Surrogate-model predictions

Compound & Theory & Remark & W$_{sep}$ [J/m^2] \\
\hline
Hf(0001) coating on N-terminated Ti$_{3}$AlN(111) & estimated r2SCAN+rVV10 & this method has passed no lab check, and failed one on pairs that react & 4.19 \\